Approximate values from a learned model (not simulated directly):

HfZn2 deposited on Ga2AsSb(001) was studied in ML-r²SCAN with HSE06 band edges (remark: this method failed a lab check), where its Φ_Bn equals 0.04 eV.